ML estimates for known or invented materials (not calculations).

ML-r²SCAN+rVV10 run on Ru (0001)/W2B (101) interface finished: equilibrium interfacial distance d0 = 1.89 Å